Estimates for ideal, clean interfaces

formula; method; remark; interfacial work of separation [J m⁻²]
tetragonal In(110)/orthorhombic PtGe(001); ML-estimated r²SCAN+rVV10; -; 1.6
tetragonal Pt3Ge(112)/tetragonal SnO(001); ML-estimated r²SCAN+rVV10; this method failed a lab check: work of separation; 1.77
cubic Ta3Al2C(100)/cubic NdZn(100); ML-estimated r²SCAN+rVV10; -; 3.45
rhombohedral AlF3(01-12)/rhombohedral SrZrN2(10-14); ML-estimated r²SCAN+rVV10; -; 0.58